Estimates, from a fitted model

Columns: ML-estimated static dielectric constant; ML-estimated high-frequency dielectric constant; ML-estimated Vickers hardness H_V [gigapascals]; ML-estimated modulus of rigidity [GPa]
O0.4C0.6 | 2.88 3.0 3.10 5.2
barium strontium vanadium oxide (Ba₃SrV₂O₉) (P3̄m1, No. 164) | 14.7 3.6 4.33 34.4
chromium iridium platinum oxide (Cr₂Ir₄PtO₁₆) | 11.5 10 11.7 72
strontium praseodymium aluminum oxide (Sr₄PrAl₃O₁₀) | 13.1 3.2 7.7 55
CoSb2S4 | 30.8 10 1.42 15.2
La2Fe2Ti3O12 | 46.7 5.5 7.8 76
potassium tantalum niobium oxide (KTa₀.₃₈Nb₀.₆₂O₃) | 517 4.9 6.9 94
Bi₃Pr₄Te₄NO₁₅ | 22.1 5.0 3.87 32.8
potassium tantalum niobium oxide (KTa₀.₂₁Nb₀.₇₉O₃) | 167 4.6 5.9 61
holmium chromium fluoride (HoCrF₆) | 5.5 2.1 4.67 37.8
Hg₆Mg₆Sr₃Sb₄P₆ | 24.6 13 2.22 24.9
MnK₂P₂O₇ | 6.8 2.4 2.86 22.5
CoFeAl₂Br₂O₁₀ | 7.7 3.3 6.1 33.8
Ti₀.₂₅Zr₀.₂₅Hf₀.₂₅Ge₀.₂₅O₁.₆S₀.₄ | 23.2 5.3 8.2 57
Nb₄Sr₅Si₃O₂₁ | 31.7 3.8 7.7 62
CuGe₀.₅CdSi₁.₅O₆ | 8.0 3.2 8.7 48.9
YSeCl | 10.7 4.5 1.98 17.9
barium ruthenium hafnium oxide (BaRu₀.₇₄Hf₀.₂₆O₃) | 41.1 7.8 7.9 49.5
ScNa₃Ge₂O₇ (Pnma, No. 62) | 8.5 2.8 4.96 36.8
strontium lanthanum niobium sulfide (Sr₃LaNb₃S₁₂) | 24.1 7.4 2.59 25.8
zinc oxide (Zn₂O) | 11.3 6.5 2.81 25.4
Sr₃As₃ClO₁₀ (Pca2₁, No. 29) | 9.1 2.9 3.18 32.9
YbRbAs₂S₇ (P2₁/c, No. 14) | 9.8 5.1 1.68 11.5
cesium neodymium tantalum oxide (CsNdTa₂O₇) | 46.1 4.1 7.2 60
Pr2CuMnO6 | 21.0 6.4 9.2 65
TiGdLa₃Ca₄O₁₂ | 28.4 4.2 6.3 63
TaCeSiO₆ (Pnma, No. 62) | 22.6 3.6 9.1 68
Ba3Si2Al3SbO14 | 9.7 2.8 7.2 50
Hf2TiCd3O9 | 39.3 4.6 8.3 67
NdTiTaO₅.₉₇S₀.₀₃ | 42.9 4.8 7.4 71
TaTiGaO6 | 35.8 5.1 10.5 101
tin thallium oxide (Sn₂Tl₂O₅) | 18.3 4.7 2.77 24.5